Source of all values: a machine-learned model estimating the named method's output, not calculations or measurements. Some random noise has been added.

In this work, the film-substrate work of separation (including relaxation, with the impurity remaining on the surface where it is more stable) for the Ag(111)/CaMoO<sub>4</sub>(112) boundary decorated with 8.1 C atoms per square nanometre (remark: this method failed a lab check: a work of adhesion's change between two substrates) at the ML-r²SCAN+rVV10 level is about 0.6 J/m^2.
When the Bi(0001)/MoSi<sub>2</sub>(101) boundary decorated with C at 2/3 monolayer coverage (remark: not checked against measurements) is treated with ML-r2SCAN, the work of separation (relaxed separated slabs minus the joined interface, per unit area, with the impurity on its preferred side) is about 0.8 J/m^2.
For Ir(111) on TiN(110) with 11.1 atoms of C per square nanometre where the two meet (remark: this method has passed no lab check, and failed one on pairs that react), the film-substrate work of separation (including relaxation, with the impurity remaining on the surface where it is more stable) expected from ML-r²SCAN+rVV10 is 3.9 J/m^2.
For a system consisting of CoAl(110) deposited over 7.7 atoms of H per square nanometre on ε-TaN-type TaN(11-20) (remark: not checked against measurements), the ML-r2SCAN relaxed work of separation is about 0.9 J/m^2.
The ML-r²SCAN+rVV10 number for the relaxed interfacial work of separation of a layer of Pt(001) on a substrate of PdCoO<sub>2</sub>(01-12) with 1/4 ML of B sandwiched between them (remark: this method has passed no lab check, and failed one on pairs that react) is 2.5 J/m^2.
Density functional theory with ML-r²SCAN+rVV10 puts the relaxed work of separation (impurity left on the energetically preferred surface) for Nb(110) deposited over 3.4 N atoms per square nanometre on Ta<sub>2</sub>B(101) (remark: this method has passed no lab check, and failed one on pairs that react) at about 4.5 J/m^2.
Turning to Sn(100) on W<sub>2</sub>C(111) with F at a dose of 6.1e14 cm^-2 trapped beneath the film (remark: this method has passed no lab check, and failed one on pairs that react), the ML-r²SCAN+rVV10 relaxed work of separation amounts to 0.7 J/m^2.
For the relaxed work of separation for Sc-terminated ScB<sub>2</sub>(0001) covered first with 7.2 atoms/nm² of P and then with Bi(0001) (remark: this method has passed no lab check, and failed one on pairs that react), the ML-r²SCAN+rVV10 value is 0.6 J/m^2.
Estimated film-substrate work of separation (including relaxation, with the impurity remaining on the surface where it is more stable) for the NiAl(110)/ThO<sub>2</sub>(111) boundary decorated with N at 0.19 monolayer coverage (remark: not checked against measurements) (ML-r2SCAN): 0.9 J/m^2.
